| crystal | space group | theory | G-modulus [GPa] |
|---|---|---|---|
| Al2 Ba2 Cu1 Ga2 Pd1 | P2<sub>1</sub>/m | ML-r²SCAN+rVV10 | 23.1 |
| Sc3Zr2Al3 | Immm | ML-r2SCAN meta-GGA | 45.3 |
| Ca2Pt7 | R-3m | ML-r2SCAN meta-GGA | 70 |
| Cd2 Mg1 S4 Zn1 | I-4 | ML-r²SCAN+rVV10 | 20.7 |
| Pt1 Se1 U1 | P4/nmm | ML-r²SCAN+rVV10 | 35.4 |
| Sc6 Zn3 Zr2 | P-62m | ML-r2SCAN meta-GGA | 37.9 |
| Ge2 La2 Y1 | C2/m | ML-r2SCAN meta-GGA | 32.3 |
| CuSc6N4 | I4/mmm | ML-r2SCAN meta-GGA | 96 |
| Ag1 Ce1 Cl6 Rb1 | P-31c | ML-r²SCAN+rVV10 | 6.3 |
| Rh2 Si1 Ti3 | P-3m1 | ML-r2SCAN meta-GGA | 52 |
| Al2Pt3Co4 | C2/m | ML-r2SCAN meta-GGA | 74 |
| Al5 Ge1 Zr2 | Cmmm | ML-r2SCAN meta-GGA | 88 |
| Ba24 O31 Ru1 S1 Ti3 | P4mm | ML-r2SCAN meta-GGA | 34.8 |
| B4 Ta1 Ti1 | P6/mmm | ML-r2SCAN meta-GGA | 249 |
| Hf6CuGe3Pd2O3 | C2/m | ML-r2SCAN meta-GGA | 77 |
| GeW2Se4S | P3m1 | ML-r2SCAN meta-GGA | 26.9 |